# Machine-learning estimates for known or invented materials

* tetragonal Ac₃RuN₅ (#140): ML-r²SCAN+rVV10 site magnetic moment (max.) 0.6 μ_B